Surrogate-model predictions

With ML-r²SCAN+rVV10, we obtain for I-4 Zr3Te(110) on Pm-3m HoRh(110) a W_sep of 3.13 J m-2.
Calculations on magnesium gallate (001) (spinel type) with a calcium (001) overlayer with ML-r²SCAN+rVV10 (remark: this method failed a lab check: a work of adhesion's change between two substrates) yield a W_sep of 1.3 J m-2.